## Cu₃NbSe₂S₂ (space group Cmm2, no. 35), point defect I_S
ML-r2SCAN with HSE06 band edges results
remark: further charges may be stable
ε(0/-) − Ev: 2.25 eV